Surrogate-model predictions

Compound & Symmetry & System & Functional & Remark & Transition level above valence band (-5/-6) [eV] \\
\hline
HfO2 & Pca21 & W on Hf's site next to interstitial O & estimated HSE06 & shallow levels aren't counted & 5.33 \\